Values estimated by a neural network for known or invented materials (not first-principles results).

* C12H15NO5S (P2_1): ML-r2SCAN meta-GGA low-frequency dielectric constant 3.78
* Ba3BN3 (Pmma): ML-r2SCAN meta-GGA low-frequency dielectric constant 25.5
* NaLiSb2Se4 (R-3m): ML-r²SCAN and r²SCAN+rVV10 low-frequency dielectric constant 107
* lithium niobium oxide (LiNbO3) (R-3): ML-r2SCAN meta-GGA low-frequency dielectric constant 22.4
* cesium tungsten fluoride (Cs4WF10) (I4): ML-r2SCAN meta-GGA low-frequency dielectric constant 6.6
* Si2TeO7 (Ima2): ML-r²SCAN+U and HSE06 low-frequency dielectric constant 5.80
* PbP2O2F8 (P-1): ML-r²SCAN and r²SCAN+rVV10 low-frequency dielectric constant 8.6
* NiGe2F6 (C2/c): ML-r²SCAN+U and HSE06 low-frequency dielectric constant 7.4
* Al2SbP (P-4m2): ML-HSEsol low-frequency dielectric constant 10.3
* ZnAlON (P42/m): ML-r2SCAN meta-GGA low-frequency dielectric constant 8.0
* bismuth indium telluride (BiInTe3) (Pnma): ML-r2SCAN meta-GGA low-frequency dielectric constant 29.4
* indium aluminum phosphide (In3AlP4) (P-43m): ML-r²SCAN and r²SCAN+rVV10 low-frequency dielectric constant 11.6
* CaAg4Bi2Te6 (Cmc21): ML-r2SCAN meta-GGA low-frequency dielectric constant 38.9
* Sb2Se2S (R3m): ML-r²SCAN and r²SCAN+rVV10 low-frequency dielectric constant 184
* GeOSe (P-4): ML-r²SCAN and HSE06 low-frequency dielectric constant 6.8
* YAl(AsO4)2 (P2_1/m): ML-r2SCAN meta-GGA low-frequency dielectric constant 9.3